Task: estimate the ML-r2SCAN+rVV10 result for amorphous Co96O4 (density 2.563 g/cm³) (remark: a learned potential made the glass).
Answer: Young's modulus of elasticity 200 GPa

Task: estimate the ML-HSE06 with spin–orbit coupling result for the junction between ZnxCd1−xSe (x = 0.1875) and In0.6875Al0.3125As0.5625P0.4375, strained to InP (001) (remark: this method failed a lab check).
Answer: electron barrier from the first layer into the second layer 0.44 eV

Q: What does ML-r2SCAN give for the (Ga_Ta + Ta_Ga) defect complex in Ga2Ta3 [P4/mbm] (charge: 0)?
A: The site-exchange energy for two neighboring atoms is 4.26 eV.

Task: estimate the ML-r2SCAN result for BaAlC [R-3m].
Answer: α_V/3 at 300 K 11.1 ×10⁻⁶ K⁻¹

Task: estimate the ML-r2SCAN+rVV10 with HSE06 band edges result for the Pd(110)/1L phosphorene contact (remark: this method failed a lab check).
Answer: Schottky barrier Φ_n 0.59 eV

Task: estimate the ML-r2SCAN+rVV10 with HSE06 band edges result for the Fe(100)/1L MoSe2 contact (remark: this method failed a lab check).
Answer: Schottky barrier Φ_n 0.53 eV

Task: estimate the ML-r2SCAN+rVV10 result for C12H13CdI2N5 [P-1].
Answer: effective mass of holes 4.4 m_e

Task: estimate the ML-r2SCAN result for a (10-1)-oriented surface of Mn2Ta4C5 [C2/m].
Answer: work function Φ 3.83 eV

Q: What does ML-r2SCAN+rVV10 with HSE06 band edges give for the GeO2(10-11) (P3121)/LaOS(201) (Cmce) interface?
A: The hole barrier from the film into the substrate is -3.98 eV.

Task: estimate the ML-r2SCAN+rVV10 result for CeSBr2 [P63/mmc].
Answer: isotopically pure average lattice thermal conductivity at 300 K (r2SCAN, BTE) 2.32 W/m·K

Q: What does ML-r2SCAN+rVV10 with HSE06 band edges give for monolayer GaS on Os(10-10) (remark: this method failed a lab check)?
A: The Schottky barrier Φ_n is 0.90 eV.

Task: estimate the ML-HSE06 with spin–orbit coupling result for CdS0.6875Se0.3125/Si0.125Sn0.875 on GaAs(001) (remark: this method failed a lab check).
Answer: electron barrier from the first layer into the second layer 0.51 eV